Surrogate-model predictions

VB₂(101̄2)/Ti₂C(110) stack by ML-r²SCAN+rVV10 => work of separation 4.23 J/m²
Pm-3m CoGa(110) on P6/mmm TiB2(10-12) by ML-r²SCAN+rVV10 => work of separation 3.43 J/m²
Pt(100)/GaGeTe(0001) stack by ML-r²SCAN+rVV10 (remark: this method failed a lab check: work of separation) => work of separation 1.44 J/m²
Pd₁₃Te₃(111)/Zr₂InN(0001) stack by ML-r²SCAN+rVV10 => work of separation 4.41 J/m²
Pt₂Si₃(101̄0)/Li₃N(112̄0) stack by ML-r²SCAN+rVV10 (remark: this method failed a lab check: work of separation) => work of separation 2.59 J/m²
Cs₂PtC₂(112̄0)/Si₂N₂O(110) stack by ML-r²SCAN+rVV10 => work of separation 1.37 J/m²
P4/nmm NdSF(001) on Pnma Sb2Se3(100) by ML-r²SCAN+rVV10 => work of separation 0.33 J/m²
PaIr₃(100)/CaZn₂As₂(101̄1) stack by ML-r²SCAN+rVV10 (remark: this method failed a lab check: work of separation) => work of separation 2.48 J/m²